Properties predicted by machine learning for materials that may not exist (not calculations).

We ran ML-r²SCAN+rVV10 with HSE06 band edges on Pnma LaAsTe(101) contacted by P4/mmm Ba2Nb5O9(001) (remark: this method failed a lab check) and found that its Φ_Bn is 0.11 eV.
When Fd-3m Bi2Sn2O7(110) contacted by Cmcm VB(010) is calculated with ML-r²SCAN+rVV10 with HSE06 band edges (remark: this method failed a lab check), the Φ_Bn is 0.69 eV.
We ran ML-r²SCAN+rVV10 with HSE06 band edges on Immm Rb2PtS2(011) contacted by Fm-3m Pt(111) (remark: this method failed a lab check) and found that its Φ_Bn is 1.31 eV.
We ran ML-r²SCAN+rVV10 with HSE06 band edges on Cm Ga4C(010) contacted by Pm-3m LaPb3(100) (remark: this method failed a lab check) and found that its Φ_Bn is 0.60 eV.